Estimates for ideal, clean interfaces

Formula	Functional	Work of separation [J/m²]
orthorhombic palladium monosilicide (101)/cubic scandium monosulfide (100)	ML-predicted r²SCAN+rVV10	1.46
rock-salt neodymium monosulfide (100)/orthorhombic YGe(111)	ML-predicted r²SCAN+rVV10	1.12